Approximate values from a learned model for possibly hypothetical materials:

crystalline ZrW/HfO2, interfacial oxygen 2 nm⁻² by ML-r2SCAN meta-GGA (remark: a learned potential made the glass) → work of separation with slabs frozen at the interface geometry 3.68 J m⁻²
BaReO4Cl [Pmn21, orthorhombic] by ML-r2SCAN meta-GGA → effective hole mass 5.8 m0
(11-20) La3MgInS7 surface [P63, hexagonal] by an ML model of the study of adsorption in HSE06 (starting from r2SCAN's structures) → HSE06 ΔE_ads(S) 0.05 eV
film of NiAl (110) on WSi-terminated W5Si3 (110) by ML-r2SCAN+rVV10 (remark: this method failed a lab check) → ideal work of separation 3.81 J m⁻²
RuSeS [P-3m1, trigonal] by ML-optB86b-vdW → predicted band gap 0.14 eV
LaTaO4 [P21/c, monoclinic], Mo(Ta) by ML-HSE06 hybrid DFT (remark: further charges may be stable) → E(0/-) - E_VBM 3.66 eV
Fd-3m LiGa(110) on I-42d ZnSnSb2(100), fit 2 by ML-r2SCAN+rVV10 with HSE06 band edges (remark: this method failed a lab check) → Schottky barrier height for electrons 0.27 eV
TiV2FeNi3O11 [P-1, triclinic] by ML-HSE06 hybrid DFT → high-frequency dielectric constant 4.90
MnSbTe4 [C2/m] by ML-r2SCAN+rVV10 → shear modulus 13.8 GPa
Ra3Al2In2O9 [R32, rhombohedral] by ML-DD-r2SCANH with spin-orbit coupling → predicted band gap 4.91 eV
Ca(111) on B-ended MgB2(0001) (aluminium diboride structure) by ML-r2SCAN+rVV10 (remark: this method failed a lab check) → ideal work of separation 3.80 J m⁻²
amorphous Al–Nb–Hf–Si–O (20.2 at.% Al, 10.8 at.% Nb, 2.1 at.% Hf, 1.7 at.% Si and 65.1 at.% O) by ML-r2SCAN+rVV10 (remark: a learned potential made the glass) → density ρ 4.18 g/cm³